About these data: all values are estimated by a machine-learned model of the named method and are neither calculated nor measured. Some random noise has been added.

If you need the defect-pair binding energy for H at an interstitial site and the Sc interstitial on neighbouring sites in rutile TiO2 (remark: all defects neutral), surrogate HSE06 gives 0.4 eV.
As for the Zr interstitial at the buried interface of amorphous ErLaO3-covered Si(001) (remark: an idealized interface; a learned potential made the glass), the segregation energy per atom (most stable interface position minus a position inside the semiconductor) with surrogate r2SCAN comes out at -5.1 eV.
At the surrogate r2SCAN level, the separation energy per unit area (after relaxation, impurity kept on the side that minimizes the energy) for the Cu(111)/LiNbO3(11-20) (lithium niobate structure) interface after the addition of 4.9e14 O atoms per square centimetre (remark: not checked against measurements) is 0.9 J/m².
Property: relaxed film-substrate work of separation; system: Ag(111)/B-ended CuAl2-type W2B(001) with F at a coverage of 1/2 ML between film and substrate (remark: this method has passed no lab check, and failed one on pairs that react); surrogate r2SCAN+rVV10 value: about 1.08 J/m².
The table lists the surrogate HSE06 trapping energy (energy released when the neutral cluster binds one more neutral interstitial) for an extra Fe atom between lattice sites bound to the dopant-decorated vacancy Sn4V in Ge (Fd-3m) as 1.88 eV.
In the surrogate r2SCAN description of CaGe2 on Si(111) with substitutional Zn at the interface (remark: an idealized interface), the minimum segregation energy (interface minus semiconductor interior, at the most favourable site) is -0.9 eV.
System: an added Mo atom on top of the layer next to an adsorbed Cr atom in monolayer MoTe2; functional: surrogate HSE06; association energy (energy released on pairing, with all species neutral): about -0.18 eV.
The entry for a vacant site bordered by two N and one Be in substitutional positions in Ge records the surrogate HSE06 vacancy-dopant cluster binding energy (amount by which the neutral cluster lies below all its isolated neutral parts) as 3.9 eV.
The relaxed work of separation (impurity left on the energetically preferred surface) obtained with surrogate r2SCAN for the interface between In(101) and rock salt-type TaN(110) containing Al at 0.27 monolayer coverage (remark: not checked against measurements) is 1.7 J/m2.
For the first-neighbour pair formed by one N atom in place of a host O atom and an extra F atom between lattice sites in wurtzite BeO, the pair binding strength (energy by which the neutral pair lies below its separate neutral constituents) at the surrogate HSE06 level of theory is 3.8 eV.
In this work, the relaxed adhesion energy (work per area to split the interface, minimized over which surface keeps the impurity) for β-NaFeO2-type LiGaO2(010) covered first with N at a coverage of 0.38 ML and then with Rh(111) (remark: this method failed a lab check: a work of adhesion's change between two substrates) at the surrogate r2SCAN+rVV10 level is 1.0 J/m2.
Going by surrogate r2SCAN, the interface segregation energy (referenced to the dopant inside the semiconductor, negative if the best interface site attracts it) for Be at a site normally held by Ge at the interface of ZrRh3 on Ge(110) (remark: an idealized interface) should be about -1.3 eV.
In this work, the segregation energy per atom (most stable interface position minus a position inside the semiconductor) for one As atom in place of a host Si atom at the YGa6/Si(001) interface (remark: an idealized interface) at the surrogate r2SCAN level is about -0.9 eV.
For reference, the surrogate HSE06 binding energy (neutral pair relative to its separate neutral parts, positive if bound) for the 1NN complex of the Ba-on-Cd substitution with a single Te vacancy in CdTe (F-43m) is about 0.6 eV.
The surrogate HSE06 result for the defect-pair binding energy (all species neutral, positive for attraction) of the P-on-Si substitution adjacent to one S atom in place of a host Si atom in SiGe is 0.3 eV.
The short answer is that the surrogate r2SCAN energy of segregation (dopant at the optimal interface site minus dopant in the semiconductor) for the B_i defect located at the SiGe(001)/alpha-FeSi2 boundary (remark: an idealized interface) is -3.5 eV.
The entry for a pair of adjacent defects in Ga2O3 (C2/m) comprising the Ni_Ga substitutional defect and a single Y atom replacing Ga records the surrogate HSE06 pair binding strength (energy by which the neutral pair lies below its separate neutral constituents) as about 0.3 eV.
Surrogate r2SCAN+rVV10 interfacial work of separation for Ag(001) deposited over 1.1e15 O atoms per square centimetre on molybdenum disilicide-type WSi2(001) (remark: this method has passed no lab check, and failed one on pairs that react): 0.66 J/m2.
